Machine-learning estimates, not calculations

| crystal | symmetry | case | functional | migration barrier [eV] |
|---|---|---|---|---|
| 3C-SiC | F-43m | migration of the Sc interstitial, charge state +3 | surrogate r²SCAN | 2.95 |
| monoclinic HfO2 | P21/c | migration of the Fe interstitial, charge state +2 | estimated r²SCAN | 3.24 |